Q: What does ML-r²SCAN give for ZrRhGe (P-62m)?
A: The shear modulus G is 83 GPa.

Q: What does ML-r²SCAN+rVV10 give for amorphous C70B15Ir15 at 2.652 g/cm³ (remark: a learned potential made the glass)?
A: The modulus of elasticity is 358 GPa.

Task: estimate the ML-r²SCAN result for Ga4IrRhSr2 (Amm2).
Answer: plasma energy ħω_p 4.21 eV

Task: estimate the ML-r²SCAN, quasi-harmonic to first order result for PtMoSn2InNb11 (P-4m2).
Answer: direction-averaged linear expansion coefficient α_L(300 K) computed with the r2SCAN functional 7.1 ×10⁻⁶ K⁻¹

Task: estimate the ML-HSE06 result for Ta3HfSi6 (P2_1/m).
Answer: predicted energy gap 0.00 eV

Q: What does ML-HSE06 give for FeTi3Ge2P6O24 (P1)?
A: The electronic contribution to the dielectric constant is 3.30.

Q: What does ML-r²SCAN give for the (11-20) surface of MnSm2HgHPO2F2 (R3m) (remark: 4f levels left out)?
A: The valence band maximum below the vacuum level is 3.75 eV.

Task: estimate the ML-vdW-DF3-opt2 result for AgV2AlTaSc2 (I-42d).
Answer: formation energy per atom -0.02 eV per atom